Surrogate-model predictions

crystal  space group  case  method  remark  result
Al2O3  R-3c  Cu migration by the vacancy mechanism, corundum, on Al's site, paired with a vacancy of Al, charge -4  ML-r²SCAN  -  migration barrier 2.28 eV
HfO2  Pca21  pair made of a copper-for-hafnium substitution and interstitial hydrogen (Cu_Hf–H_i)  estimated HSE06  -  binding energy (positive if they attract) (Fermi level at the conduction band's bottom) 0.13 eV
monoclinic O2Zr  -  calcium–vacancy pair moving on the zirconium sublattice, net charge -6  estimated r²SCAN  -  migration barrier 2.5 eV
4H-SiC  P63mc  Be on Si's site next to Bi on Si's site  ML-HSE06  -  binding energy (positive if they attract) (between neutral defects) 3.05 eV
ZnO  P63mc  As migration by the interstitial mechanism, wurtzite, charge +5  ML-predicted r²SCAN  -  migration barrier 1.97 eV
wurtzite AlN  -  pair made of an arsenic-for-nitrogen substitution and a lanthanum-for-aluminum substitution (AsN–LaAl)  ML-predicted HSE06  -  binding energy (positive if they attract) (between neutral defects) -0.07 eV
alpha-quartz O2Si  P3221  pair made of a phosphorus-for-oxygen substitution and a rhenium-for-silicon substitution (PO–ReSi)  surrogate HSE06  -  binding energy (positive if they attract) (Fermi level at the conduction band's bottom) 0.4 eV
ceria (CeO2)  Fm-3m  pair made of an antimony-for-cerium substitution and a tungsten-for-cerium substitution (SbCe–WCe)  surrogate HSE06  shallow levels aren't counted  transition level above valence band (-2/-3) 3.51 eV
zinc-blende TeZn  -  carbon–vacancy pair moving on the zinc sublattice, doubly negative  estimated HSE06  -  migration barrier 2.45 eV
B1 MgO  -  pair made of a selenium-for-oxygen substitution and interstitial chromium (Se_O–Cr_i)  estimated HSE06  shallow levels aren't counted  transition level above valence band (+2/+1) 3.22 eV
c-Si  -  pair made of substitutional indium and interstitial beryllium (In_Si–Be_i)  ML-estimated HSE06  -  binding energy (positive if they attract) (Fermi level at the valence band's top) 1.1 eV
c-BN  -  pair made of interstitial cobalt and a nitrogen self-interstitial (Co_i–N_i)  ML-predicted HSE06  -  binding energy (positive if they attract) (Co_i(0) + N_i(-1) → Co_i–N_i(-1)) 1.7 eV